Ru₂Sn₂Hf₃La₅₁ [Pmmm]
functional: ML-r2SCAN meta-GGA
formation energy: -0.07 eV per atom